Compound, Symmetry, Case, Method, Result
CoCrIr₆, P4/mmm, (112) surface plane, ML-RPBE, RPBE adsorption energy of CH₃ 0.64 eV
Au₆CaZn₄, P6̄m2, (112̄4) surface plane, ML-RPBE, RPBE adsorption energy of OH -0.66 eV
GeRh₂, Pnma, (013) surface plane, "ML-BEEF-vdW, on RPBE's structures", E_ads of CO (BEEF-vdW) -1.99 eV
C₄Hf₃Nb, P6₃/mmc, (213̄0) surface plane, an ML model of the study of adsorption in HSE06+D4 (starting from r2SCAN's structures), hydrogen adsorption energy E_ads at the HSE06-D4 level -1.20 eV
Co₂₃Ni₆, Fm3̄m, (110) surface plane, an ML model of the study of adsorption in HSE06 (starting from r2SCAN+rVV10's structures), Ead of H using HSE06 -0.72 eV
B₄Bi₃IrO₁₂, P1̄, (12̄1) surface plane, an ML model of the study of adsorption in HSE06 (starting from r2SCAN's structures), adsorption energy E_ads of CO calculated with the HSE06 hybrid functional -2.06 eV
C₈MnSc₁₅, P3m1, (011̄2) surface plane, ML-r²SCAN, Ead of O using r²SCAN -3.82 eV
ordered Hf₂Ga₀.₅Al₀.₅N, P6̄m2, (101̄0) surface plane, an ML model of the study of adsorption in HSE06 (starting from r2SCAN's structures), adsorption energy E_ads of CO calculated with the HSE06 hybrid functional -1.67 eV
BiTe₃, Cmcm, (010) surface plane, ML-RPBE, adsorption energy of atomic hydrogen at the GGA-RPBE level 0.71 eV
BiMnSbTe, R3m, (101̄7) surface plane, ML-RPBE, adsorption energy of atomic hydrogen at the GGA-RPBE level 0.33 eV
NiRuTa, Cm, (313̄) surface plane, an ML model of the study of adsorption in HSE06+D4 (starting from r2SCAN's structures), hydrogen adsorption energy E_ads at the HSE06-D4 level -1.12 eV
Ti4Ge6Bi9Te6Se5, P-3m1, (0001) surface, an ML model of the study of adsorption in HSE06+D4 (starting from r2SCAN's structures), hydrogen adsorption energy E_ads at the HSE06-D4 level 0.37 eV
B₃OSc₂, Cmcm, (151) surface plane, ML-RPBE, adsorption energy of atomic carbon at the GGA-RPBE level 1.82 eV
Fe₃Li₂SbSe₈, P6₃mc, (101̄0) surface plane, an ML model of the study of adsorption in HSE06 (starting from r2SCAN's structures), adsorption energy E_ads of OH calculated with the HSE06 hybrid functional 0.77 eV
CuO₃Zr, P2₁/m, (001) surface plane, ML-RPBE, adsorption energy of atomic oxygen at the GGA-RPBE level 3.16 eV
Te₂W, C2/m, (001) surface plane, ML-RPBE, adsorption energy of atomic hydrogen at the GGA-RPBE level 0.63 eV
CaNi3Ge2, C2/m, (20-1) surface, ML-r²SCAN, Ead of O using r²SCAN -1.01 eV
InSr₂Zn, Amm2, (001) surface plane, ML-r²SCAN, *OOH adsorption energy ΔE from r2SCAN 1.30 eV
Cu₄LiRh₄, I4/mmm, (301) surface plane, ML-r²SCAN, *OH adsorption energy ΔE from r2SCAN -0.57 eV
AsSb₂Sc₃, Immm, (010) surface plane, an ML model of the study of adsorption in HSE06 (starting from r2SCAN+rVV10's structures), adsorption energy E_ads of COOH calculated with the HSE06 hybrid functional -0.49 eV
ZrCoZn4, R3m, (0001) surface, ML-RPBE, RPBE adsorption energy of CO -1.07 eV
PdTa, P4/nmm, (001) surface plane, ML-r²SCAN, Ead of O using r²SCAN -0.64 eV
In₄NbPd₃Pt₃V, C2/m, (110) surface plane, ML-RPBE, adsorption energy of atomic hydrogen at the GGA-RPBE level -0.23 eV
Y4AlGa8Sb5As8, Cm, (110) surface, an ML model of the study of adsorption in HSE06 (starting from r2SCAN's structures), Ead of H using HSE06 -0.06 eV